# ML estimates for known or invented materials

ML-r2SCAN+rVV10 run on glassy Ge₀.₁₈Te₀.₄Se₀.₄₂ (remark: a learned potential made the glass) finished: formation energy = -0.04 eV/atom
ML-r2SCAN+rVV10 run on glassy Ge₀.₂₃Se₀.₅₅S₀.₂₂ (remark: a learned potential made the glass) finished: formation energy = -0.14 eV/atom
ML-r2SCAN+rVV10 run on glassy Ge₀.₀₅P₀.₅₈Te₀.₂₈S₀.₀₉ (remark: a learned potential made the glass) finished: formation energy = 0.12 eV/atom
ML-r2SCAN+rVV10 run on glassy In₀.₁₆Si₀.₂Te₀.₆₄ (remark: a learned potential made the glass) finished: formation energy = -0.11 eV/atom
ML-r2SCAN run on non-crystalline Zr₀.₆Mo₀.₁₉Y₀.₁₁Si₀.₁ (remark: a learned potential made the glass) finished: formation energy = -0.04 eV/atom
ML-r2SCAN+rVV10 run on glassy Si₀.₁₅B₀.₁₆Te₀.₅₃S₀.₁₆ (remark: a learned potential made the glass) finished: formation energy = -0.14 eV/atom
ML-r2SCAN+rVV10 run on glassy Ta₀.₇La₀.₁₂Hf₀.₀₉Bi₀.₀₉O₂.₂₄₅ (remark: a learned potential made the glass) finished: formation energy = -3.08 eV/atom
ML-r2SCAN+rVV10 run on glassy Ge₀.₂₃As₀.₁₃Se₀.₅₈S₀.₀₆ (remark: a learned potential made the glass) finished: formation energy = -0.15 eV/atom
ML-r2SCAN run on non-crystalline Co₀.₇₄La₀.₁₆B₀.₁ (remark: a learned potential made the glass) finished: formation energy = 0.05 eV/atom
ML-r2SCAN+rVV10 run on glassy As₀.₄₆Sb₀.₀₉Se₀.₄₅ (remark: a learned potential made the glass) finished: formation energy = -0.02 eV/atom
ML-r2SCAN+rVV10 run on glassy Si₀.₄₉N₀.₂₁O₀.₀₆H₀.₂₄ (mass density 2.604 g cm⁻³) (remark: a learned potential made the glass) finished: formation energy = -0.47 eV/atom
ML-r2SCAN run on non-crystalline Ni₀.₆₈Si₀.₁B₀.₂₂ (remark: a learned potential made the glass) finished: formation energy = -0.23 eV/atom
ML-r2SCAN+rVV10 run on glassy Al₀.₅₂La₀.₃₁Sc₀.₁₇O₁.₅ (remark: a learned potential made the glass) finished: formation energy = -3.51 eV/atom
ML-r2SCAN+rVV10 run on glassy In₀.₅₇Sn₀.₁₇Zn₀.₁₃W₀.₁₃O₁.₇₁₅ (remark: a learned potential made the glass) finished: formation energy = -1.84 eV/atom
ML-r2SCAN+rVV10 run on amorphous Ta15S72Te13 (remark: a learned potential made the glass) finished: formation energy = -0.31 eV/atom
ML-r2SCAN+rVV10 run on glassy Ta₀.₅₂Bi₀.₂₉Al₀.₁₉O₂.₀₂ (remark: a learned potential made the glass) finished: formation energy = -2.68 eV/atom